Mg2SnSiN4 (Pmn21), at 300 K by ML-r2SCAN -> 100 × τ_4ph⁻¹/τ_total⁻¹ for heat-carrying modes 2.12
Er4MnO12Re2 (R-3m, #166), at 300 K by ML-r²SCAN+U -> 100 × τ_4ph⁻¹/τ_total⁻¹ for heat-carrying modes 8.5
AlS3Si (P-31m, #162), at 300 K by ML-r²SCAN+rVV10 -> 100 × τ_4ph⁻¹/τ_total⁻¹ for heat-carrying modes 3.88
FeO6TeY (P-31c, #163), at 300 K by ML-r2SCAN -> 100 × τ_4ph⁻¹/τ_total⁻¹ for heat-carrying modes 2.96
LuMgO4Rh (P4_122, #91), at 300 K by ML-r2SCAN -> 100 × τ_4ph⁻¹/τ_total⁻¹ for heat-carrying modes 3.03
CsMnF3 (Pm-3m), at 300 K by ML-r²SCAN+U -> 100 × τ_4ph⁻¹/τ_total⁻¹ for heat-carrying modes 11.4
AsRhS (P2_13, #198), at 300 K by ML-r2SCAN -> 100 × τ_4ph⁻¹/τ_total⁻¹ for heat-carrying modes 2.21
Cu2MnO4 (I4_1/a, #88), at 300 K by ML-r2SCAN -> 100 × τ_4ph⁻¹/τ_total⁻¹ for heat-carrying modes 6.1
CoF6MgMn (P4_2nm, #102), at 300 K by ML-r²SCAN+U -> 100 × τ_4ph⁻¹/τ_total⁻¹ for heat-carrying modes 10.3
F8Mn3 (P2_1/c, #14), at 300 K by ML-r2SCAN -> 100 × τ_4ph⁻¹/τ_total⁻¹ for heat-carrying modes 14.4
As3O9Sc (Cc, #9), at 300 K by ML-r2SCAN -> 100 × τ_4ph⁻¹/τ_total⁻¹ for heat-carrying modes 27.5
SrHf(PSe4)2 (C2/c), at 300 K by ML-r2SCAN -> 100 × τ_4ph⁻¹/τ_total⁻¹ for heat-carrying modes 14.9